Values estimated by a neural network for known or invented materials (not calculations).

Crystal & Symmetry & System & Theory & Remark & Result \\
\hline
β-(Al$_{0.75}$In$_{0.25}$)$_{2}$O$_{3}$/β-(In$_{0.125}$Ga$_{0.875}$)$_{2}$O$_{3}$ heterostructure, coherently strained to (010)-oriented β-Al$_{0.75}$Ga$_{1.25}$O$_{3}$ & - & - & an ML model of a dielectric-dependent hybrid+SOC & this method failed a lab check & valence-band edge of β-Al$_{1.5}$In$_{0.5}$O$_{3}$ above that of β-In$_{0.25}$Ga$_{1.75}$O$_{3}$ -0.2 eV \\
Rh$_{5}$Sc$_{2}$P$_{2}$ & #123 & - & ML-r²SCAN+rVV10 & - & shear modulus of elasticity 93 GPa \\
Fm-3m NaCl (110)/Pnma CaTiO$_{3}$ (001) heterojunction & - & - & ML-r²SCAN+rVV10 with HSE06 band edges & - & valence-band edge of NaCl above that of CaTiO$_{3}$ -1.0 eV \\
a-YSiAlTiON (20.8 at.% Y, 8.3 at.% Si, 7.9 at.% Al, 4.6 at.% Ti, 37.4 at.% O and 21 at.% N) & - & - & ML-HSE06 & a learned potential made the glass & estimated band gap E$_{g}$ including band-tail states 3.6 eV \\
P4/mbm KAlF4(001) on Fm-3m K2O(110) & - & - & ML-r²SCAN+rVV10 with HSE06 band edges & - & valence-band edge of KAlF$_{4}$ above that of K$_{2}$O -5.6 eV \\
Pm-3m CsCl(110) on Pm-3m K3AuO(110) & - & - & ML-r²SCAN+rVV10 with HSE06 band edges & - & valence-band edge of CsCl above that of K$_{3}$AuO -3.4 eV \\
BiZr$_{4}$P(114) surface & #139 & - & ML-r2SCAN & - & r²SCAN adsorption energy of N -3.1 eV \\
In$_{5}$Rh$_{2}$Mg$_{4}$(10-1) surface & #10 & - & ML-r2SCAN & - & work function 4.0 eV \\
monolayer SnO on CoSi2(110) & - & - & ML-r²SCAN+rVV10 & - & ideal work of separation (unrelaxed) 1.4 J m-2 \\
TaAu$_{2}$CuS$_{4}$ & #111 & - & ML-r²SCAN+rVV10 & - & shear modulus of elasticity 19 GPa \\
Nb$_{2}$Be$_{10}$Ta$_{3}$(100) surface & #227 & - & ML-r2SCAN & - & surface energy σ 3.0 J m-2 \\
EuMn2As2 & P-3m1 & (10-10) surface & ML-r2SCAN & - & work function 2.7 eV \\
NiFe$_{3}$Mg$_{3}$IBr$_{13}$ & #139 & temperature: 300 K & ML-r²SCAN+U+rVV10 & - & isotopically pure κ$_{ph}$ 1.3 W/mK \\
LaPt5 on AlGaAs2(001) & - & - & ML-r²SCAN with HSE06 band edges & this method failed a lab check & electron barrier height 1.0 eV \\
CuGa$_{2}$/AlGaN$_{2}$ (000-1) Schottky contact & - & - & ML-r²SCAN with HSE06 band edges & this method failed a lab check & electron barrier height 1.6 eV \\
MnLaGeH & #129 & V$_{La}^{0}$ center, La-rich & ML-r2SCAN & - & defect formation energy 4.6 eV \\
CaY2O4 & Fd-3m & (100) surface & ML-RPBE & - & adsorption energy of atomic oxygen at the GGA-RPBE level 2.2 eV \\
CoAs/4H-SiC (000-1) Schottky contact & - & - & ML-r²SCAN with HSE06 band edges & this method failed a lab check & electron barrier height 1.3 eV \\
YNi3Ge2 & C2/m & - & ML-PBEsol & - & shear modulus of elasticity 61 GPa \\
KInS2 & C2/c & (111) surface & ML-r²SCAN+rVV10 & - & ionisation energy 5.1 eV \\
ScH$_{2}$/GaSb (110) Schottky contact & - & - & ML-r²SCAN with HSE06 band edges & this method failed a lab check & electron barrier height 0.3 eV \\
a-TiLuON (29.5 at.% Ti, 6.5 at.% Lu, 54.4 at.% O and 9.6 at.% N) & - & - & ML-r²SCAN+rVV10 & a learned potential made the glass & Young's modulus of elasticity 136 GPa \\
Sr$_{2}$Rb$_{2}$Si$_{2}$O$_{7}$ & #164 & - & ML-r2SCAN & - & formation energy from the elements -2.9 eV atom⁻¹ \\
Ba$_{2}$NIrO$_{6}$ & #87 & interchange of one Ir atom and one N atom, charge: 0 & ML-r2SCAN & - & energy required to interchange two atoms on nearby lattice sites 2.5 eV \\
GaRuTa & #216 & - & ML-r2SCAN & without LO-TO splitting & ω$_{max}$(Γ) 218 cm-1 \\
PGa$_{3}$ & #63 & - & ML-PBEsol & - & incompressibility 69 GPa \\
Pt$_{3}$MnMg$_{2}$ & #166 & - & ML-revTPSS & - & estimated band gap 0.0 eV \\
ZnZrS$_{3}$O$_{12}$ & #161 & - & ML-r2SCAN & - & ε(0) 8 \\
IrCu$_{2}$O$_{5}$ & #164 & V$_{O}^{0}$ center, O-rich & ML-r2SCAN & - & defect formation energy 1.4 eV \\
BiAlO$_{3}$/BiIn$_{0.25}$Lu$_{0.75}$O$_{3}$ heterostructure, coherently strained to (001)-oriented LaAlO$_{3}$ & - & - & an ML model of a dielectric-dependent hybrid+SOC & this method failed a lab check & conduction-band edge of BiIn$_{0.25}$Lu$_{0.75}$O$_{3}$ above that of BiAlO$_{3}$ 1.1 eV \\
GeSi & #216 & N$_{i}$ center & an ML model of the study of a defect (r²SCAN+rVV10, against HSE06's band edges) & further charges may be stable & formation energy of the defect with the Fermi level at mid-gap, under growth conditions that favour it 3.6 eV \\
Sc3Co2Cu & P4/mmm & (103) surface & ML-r2SCAN & - & work function 3.7 eV \\